Predictions of a model fitted to DFT for real and hypothetical materials (not first-principles results)

ML-r2SCAN+rVV10 run on triclinic Cs3TlCe2Te6 in P-1, #2 finished: shear elastic modulus = 9.4 GPa